Output of a DFT surrogate for known or invented materials:

| formula | functional | remark | hole barrier from the first layer into the second [eV] |
|---|---|---|---|
| InAs/Hg0.0625Zn0.125Cd0.8125Se on In0.625Ga0.375Sb(001) | ML-HSE06 + SOC | this method failed a lab check | 0.62 |